Wherever a method is named below, the value is a machine-learned estimate of what it would give, not a calculation or measurement. Some random noise has been added.

Using ML-predicted r2SCAN, we find that the work of separation for the CoAl(110)/Ta-ended tungsten carbide-type TaN(10-11) interface with O at 13.3 atoms per nm² (remark: not checked against measurements) is 1.5 J/m2.
For the pair binding energy (energy of the isolated neutral defects minus that of the neutral pair) for the Cr_i defect and P at a site normally held by Ge side by side in SiGe, ordered as zinc blende (the real alloy is random), the ML-predicted HSE06 value is 0.9 eV.
The ML-predicted r2SCAN minimum segregation energy (interface minus semiconductor interior, at the most favourable site) for Pt at an interstitial site at the interface that Ge(110) forms with HfSi (remark: an idealized interface) is about -3.1 eV.
With ML-predicted r2SCAN, the work of separation (relaxed, with the impurity staying on whichever surface gives the lower energy) for the Au(111)/C40-type TaSi2(10-11) junction incorporating C at a dose of 1.8e14 cm^-2 (remark: not checked against measurements) is 2.1 J/m2.
Applied to Fe at an interstitial site and the Te-on-Si substitution in adjacent positions in the Si (Fd-3m) lattice, ML-predicted HSE06 gives the neutral-state binding energy as 0.8 eV.
Within ML-predicted HSE06, the binding energy (cost of moving the two defects far apart, all species neutral) for a pair of adjacent defects in zircon, ZrSiO4 comprising Mg substituting for Zr and substitutional La on the Zr site comes to 0.0 eV.
The ML-predicted HSE06 value of the defect-pair binding energy for an interstitial Zn atom and a single C interstitial side by side in Ge (remark: all defects neutral) is about 1.79 eV.
ML-predicted r2SCAN predicts the segregation energy (minimum dopant energy over interface sites minus its energy within the semiconductor) for the W_i defect at the Si(001) face beneath a layer of Ti5Sn3 (remark: an idealized interface) to be -3.4 eV.
For the relaxed adhesion energy (work per area to split the interface, minimized over which surface keeps the impurity) of Rh(111) deposited over Cl at an areal density of 6.3 nm^-2 on O-ended delafossite-type PdCoO2(0001) (remark: this method has passed no lab check, and failed one on pairs that react), ML-predicted r2SCAN+rVV10 yields 0.44 J/m².
With ML-predicted r2SCAN+rVV10, the relaxed work of separation (impurity left on the energetically preferred surface) for the Li(110)/Ta2C(0001) (anti-CdI2 structure) boundary decorated with 7.4 atoms/nm² of S (remark: this method has passed no lab check, and failed one on pairs that react) is 1.34 J/m².
Turning to ZrSi (FeB type) on Ge(111) with one S atom in an interstitial position at the interface (remark: an idealized interface), the ML-predicted r2SCAN dopant segregation energy amounts to about -2.4 eV.
Our ML-predicted HSE06 estimate of the pair dissociation energy (energy needed to split the neutral pair into isolated neutral defects) for the Mn interstitial next to the Bi-on-Si substitution in SiGe, ordered as zinc blende (the real alloy is random) is -0.3 eV.
The ML-predicted HSE06 result for the trap binding energy (last interstitial only, all species neutral, positive if trapped) of the complex formed when the Mo interstitial joins the dopant-decorated vacancy NV in Ge (Fd-3m) is 4.8 eV.
If you need the dopant segregation energy (positive if the dopant prefers the semiconductor interior to every interface site) for an interface between Nb2Se and Si(001) containing Ga on a host lattice site (remark: an idealized interface), ML-predicted r2SCAN gives -1.66 eV.
When an overlayer of RuAl(110) on β-YF3-type YF3(001) with 4.6 H atoms per square nanometre at the buried interface (remark: this method failed a lab check: a work of adhesion's change between two substrates) is treated with ML-predicted r2SCAN+rVV10, the work of separation is 0.8 J/m².
